These calculated values have been blurred a little, so none is exact

approximate HSE06 gives the N_O-Ta_Hf complex in monoclinic HfO2 (remark: N_O–Ta_Hf(+6) has rearranged away from the named sites; N_O–Ta_Hf(+6) may not be converged; the host may rearrange around N_O–Ta_Hf(+5)) an energy of the +6/+5 transition above the valence band top of 0.24 eV.